Calculated results with some random noise added

formula	case	method	remark	0/-1 level relative to the VBM [eV]
monoclinic HfO2	Sc on Hf's site next to Sr on Hf's site	approximate HSE06	the host may rearrange around Sc_Hf–Sr_Hf(0); the host may rearrange around Sc_Hf–Sr_Hf(-1)	1.22